Values estimated by a neural network for known or invented materials.

Task: estimate the ML-r2SCAN+rVV10 result for diamond-type C (111) covered by Al (001) (remark: this method failed a lab check).
Answer: interfacial cleavage energy 1.02 J m-2

Q: What does an ML model of a dielectric-dependent hybrid+SOC give for the β-AlGaO₃–β-Al₀.₂₅In₀.₅Ga₁.₂₅O₃ heterointerface (substrate: β-Y₁.₂₅Lu₀.₇₅O₃(010)) (remark: this method failed a lab check)?
A: The valence-band edge of the first layer above that of the second layer is -0.12 eV.